ML estimates for materials that may not exist (not simulated directly):

When the Ge1−xSnx (x = 0.125)/Zn0.5625Cd0.1875Mg0.25S0.3125Se0.6875 heterojunction, coherently strained to (001)-oriented GaAs is calculated with ML-HSE06+SOC (remark: this method failed a lab check), the VBO (Ge0.875Sn0.125 − Zn0.5625Cd0.1875Mg0.25S0.3125Se0.6875) is 2.02 eV. When GaP0.3125Sb0.6875/In0.5625Al0.125Ga0.3125As on InAs(001) is calculated with ML-HSE06+SOC (remark: this method failed a lab check), the VBO (GaP0.3125Sb0.6875 − In0.5625Al0.125Ga0.3125As) is 0.43 eV. When Ge0.9375Sn0.0625/In0.0625Al0.125Ga0.8125P0.875Sb0.125 on S(110) is calculated with ML-HSE06+SOC (remark: this method failed a lab check), the VBO (Ge0.9375Sn0.0625 − In0.0625Al0.125Ga0.8125P0.875Sb0.125) is 0.98 eV. When the GaAs1−xPx (x = 0.6875)/AlAs1−xPx (x = 0.5) heterojunction, coherently strained to (001)-oriented Al0.1875Ga0.8125P is calculated with ML-HSE06+SOC (remark: this method failed a lab check), the VBO (GaAs0.3125P0.6875 − AlAs0.5P0.5) is 0.46 eV. We ran ML-HSE06+SOC on AlAs/AlAs0.6875P0.3125 on GaAs0.1875P0.8125(001) (remark: this method failed a lab check) and found that its VBO (AlAs − AlAs0.6875P0.3125) is 0.19 eV. When the AlxGa1−xAs (x = 0.25)/AlAs1−xPx (x = 0.1875) heterojunction, coherently strained to (110)-oriented Al0.25Ga0.75P is calculated with ML-HSE06+SOC (remark: this method failed a lab check), the VBO (Al0.25Ga0.75As − AlAs0.8125P0.1875) is 0.59 eV. We ran ML-HSE06+SOC on the In0.5Al0.1875Ga0.3125As/InxGa1−xAs (x = 0.25) heterojunction, coherently strained to (001)-oriented InP (remark: this method failed a lab check) and found that its VBO (In0.5Al0.1875Ga0.3125As − In0.25Ga0.75As) is -0.20 eV. When the ZnxCd1−xSe (x = 0.1875)/ZnxMg1−xSe (x = 0.25) heterojunction, coherently strained to (110)-oriented GaAs is calculated with ML-HSE06+SOC (remark: this method failed a lab check), the VBO (Zn0.1875Cd0.8125Se − Zn0.25Mg0.75Se) is 0.77 eV. When the AlxGa1−xN (x = 0.625)/In0.1875Al0.25Ga0.5625N heterojunction, coherently strained to (0001)-oriented In0.125Ga0.875N is calculated with ML-HSE06+SOC (remark: this method failed a lab check), the VBO (Al0.625Ga0.375N − In0.1875Al0.25Ga0.5625N) is -0.23 eV. We ran ML-HSE06+SOC on the ZnSe/HgxZn1−xS (x = 0.3125) heterojunction, coherently strained to (001)-oriented GaAs (remark: this method failed a lab check) and found that its VBO (ZnSe − Hg0.3125Zn0.6875S) is 0.30 eV. When the AlxGa1−xN (x = 0.3125)/In0.3125Al0.25Ga0.4375N heterojunction, coherently strained to (0001)-oriented GaN is calculated with ML-HSE06+SOC (remark: this method failed a lab check), the VBO (Al0.3125Ga0.6875N − In0.3125Al0.25Ga0.4375N) is -0.38 eV. When Zn0.4375Cd0.5625Se/AlAs0.4375Sb0.5625 on InP(001) is calculated with ML-HSE06+SOC (remark: this method failed a lab check), the VBO (Zn0.4375Cd0.5625Se − AlAs0.4375Sb0.5625) is -1.03 eV. When the In0.6875Al0.0625Ga0.25P/ZnSe heterojunction, coherently strained to (001)-oriented GaAs is calculated with ML-HSE06+SOC (remark: this method failed a lab check), the VBO (In0.6875Al0.0625Ga0.25P − ZnSe) is 0.45 eV. We ran ML-HSE06+SOC on the Al0.6875Ga0.3125As0.4375P0.5625/InxGa1−xP (x = 0.125) heterojunction, coherently strained to (001)-oriented GaAs (remark: this method failed a lab check) and found that its VBO (Al0.6875Ga0.3125As0.4375P0.5625 − In0.125Ga0.875P) is -0.23 eV. We ran ML-HSE06+SOC on the InxGa1−xAs (x = 0.5)/AlxGa1−xAs (x = 0.125) heterojunction, coherently strained to (110)-oriented InP (remark: this method failed a lab check) and found that its VBO (In0.5Ga0.5As − Al0.125Ga0.875As) is -0.06 eV. We ran ML-HSE06+SOC on the In0.3125Ga0.6875As0.75Sb0.25/ZnSe heterojunction, coherently strained to (001)-oriented Cd0.6875Mg0.3125Se (remark: this method failed a lab check) and found that its VBO (In0.3125Ga0.6875As0.75Sb0.25 − ZnSe) is 0.94 eV. When the GaAs1−xSbx (x = 0.375)/InxAl1−xAs (x = 0.3125) heterojunction, coherently strained to (001)-oriented GaAs is calculated with ML-HSE06+SOC (remark: this method failed a lab check), the VBO (GaAs0.625Sb0.375 − In0.3125Al0.6875As) is 0.80 eV. When the Al0.25Ga0.75As0.9375P0.0625/Al0.5Ga0.5As0.9375P0.0625 heterojunction, coherently strained to (001)-oriented InP is calculated with ML-HSE06+SOC (remark: this method failed a lab check), the VBO (Al0.25Ga0.75As0.9375P0.0625 − Al0.5Ga0.5As0.9375P0.0625) is 0.15 eV. When the CdSe/CdSe1−xTex (x = 0.0625) heterojunction, coherently strained to (001)-oriented In0.375Ga0.625Sb is calculated with ML-HSE06+SOC (remark: this method failed a lab check), the VBO (CdSe − CdSe0.9375Te0.0625) is -0.07 eV. When the In0.875Al0.125As0.375P0.625/InxGa1−xSb (x = 0.1875) heterojunction, coherently strained to (110)-oriented InP is calculated with ML-HSE06+SOC (remark: this method failed a lab check), the VBO (In0.875Al0.125As0.375P0.625 − In0.1875Ga0.8125Sb) is -1.25 eV. When the Al0.875Ga0.125As0.0625Sb0.9375/CdSe1−xTex (x = 0.5) heterojunction, coherently strained to (001)-oriented GaSb is calculated with ML-HSE06+SOC (remark: this method failed a lab check), the VBO (Al0.875Ga0.125As0.0625Sb0.9375 − CdSe0.5Te0.5) is 0.59 eV. When the Si1−xGex (x = 0.65625)/Si1−xGex (x = 0.53125) heterojunction, coherently strained to (001)-oriented Ge0.9Sn0.1 is calculated with ML-HSE06+SOC (remark: this method failed a lab check), the VBO (Si0.34375Ge0.65625 − Si0.46875Ge0.53125) is 0.06 eV. When the ZnxCd1−xTe (x = 0.625)/AlxGa1−xSb (x = 0.375) heterojunction, coherently strained to (001)-oriented Zn0.75Cd0.25Te is calculated with ML-HSE06+SOC (remark: this method failed a lab check), the VBO (Zn0.625Cd0.375Te − Al0.375Ga0.625Sb) is -0.57 eV. When In0.6875Al0.3125As0.6875Sb0.3125/AlSb on In0.625Al0.375As(110) is calculated with ML-HSE06+SOC (remark: this method failed a lab check), the VBO (In0.6875Al0.3125As0.6875Sb0.3125 − AlSb) is -0.12 eV.